ML-r2SCAN+rVV10 predicts that amorphous Ga53Sn26In21 oxide (remark: a learned potential made the glass) has a mass density ρ_m of 6.06 g/cm3.
ML-r2SCAN+rVV10 predicts that a-Al0.65La0.17Y0.12Hf0.06O1.53 (remark: a learned potential made the glass) has a mass density ρ_m of 4.53 g/cm3.